Estimated by a model fitted to DFT

Pt (Fm-3m), vacancy-mediated Sn_Pt (V_Pt partner), fcc by ML-estimated r2SCAN → activation energy for migration 1.37 eV
ZrO2 (P42/nmc), interstitial N atom, q = -1, tetragonal by ML-estimated r2SCAN → long-range migration barrier 1.11 eV
GaP (F-43m), As on the P site paired with a P vacancy with charge +1, zinc-blende by ML-predicted r2SCAN → migration barrier 2.83 eV
SiC (F-43m), Cu_C bound to a nearest-neighbour C vacancy, q = +1, 3C by ML-estimated r2SCAN → hopping barrier for long-range diffusion 4.03 eV
Y2O3, diffusing Se interstitials [0], bixbyite by ML-predicted HSE06 → migration barrier 1.21 eV
ZnTe (F-43m), As_Zn with a neighbouring V_Zn [-1], zinc-blende by ML-estimated HSE06 → migration energy 1.86 eV
BeO (P63mc), vacancy-mediated fluorine diffusion, wurtzite, on O's site, paired with a vacancy of O, charge +3 by surrogate r2SCAN → diffusion barrier 2.78 eV
CaF2, interstitial Cr atom [+3], fluorite-type by ML-HSE06 → migration barrier 2.42 eV
rhombohedral YOF, diffusing I interstitials carrying total charge +1 by estimated r2SCAN → rate-limiting migration barrier 1.24 eV
cuprite Cu2O, interstitial W [0] by ML-predicted r2SCAN → migration energy 0.98 eV
C (Fd-3m), Ba in interstitial configuration [+2], diamond-cubic by ML-HSE06 → migration energy 3.97 eV
WSe2 (P63/mmc), interstitial Si carrying total charge 0, bulk 2H by surrogate HSE06 → migration energy 0.98 eV
Al2O3, mobile interstitial Mn with charge +3, θ-phase by ML-predicted HSE06 → migration energy 0.89 eV
zinc-blende ZnSe, interstitial S atom, q = +2 by ML-predicted r2SCAN → migration barrier 0.83 eV
GaAs (F-43m), As-site F with an adjacent As vacancy carrying total charge +3, zinc-blende by surrogate r2SCAN → migration enthalpy 2.22 eV
InP, interstitial Y in the +3 charge state, zinc-blende by surrogate r2SCAN → kinetic barrier to long-range diffusion 1.61 eV
TaC, vacancy-assisted Mo on Ta sites (with V_Ta), rock-salt by surrogate r2SCAN → hopping barrier for long-range diffusion 4.97 eV
ZnO, Pd on interstitial sites in charge state +2, wurtzite by ML-r2SCAN → migration barrier 0.93 eV
HfSiO4 (I41/amd), P(i) with charge +3, zircon-type by ML-predicted r2SCAN → migration barrier 1.83 eV
Y3Al5O12, interstitial La atoms [+3], garnet by ML-HSE06 → long-range migration barrier 1.51 eV
CdTe (F-43m), vacancy-mediated Si_Cd (V_Cd partner) in the 0 charge state, zinc-blende by surrogate r2SCAN → activation energy for migration 1.99 eV
HfO2 (Pca21), Fe migration by the interstitial mechanism, polar orthorhombic, charge +3 by ML-r2SCAN → migration enthalpy 3.01 eV
zinc-blende AlAs, Ar interstitial [0] by ML-predicted r2SCAN → migration barrier 1.13 eV
rhombohedral LaAlO3, +2 state of the interstitial S atom by ML-predicted r2SCAN → kinetic barrier to long-range diffusion 1.74 eV